# Neural-network predictions (not calculations)

| formula | space group | theory | result |
|---|---|---|---|
| Sc₆Zr₃Te₆Se₇ | Immm, #71 | ML-HSE | predicted band gap 0.00 eV |
| VCaSb₂O₈ | Cmmm, #65 | ML-r²SCAN+U | hole mass 12.3 m_e |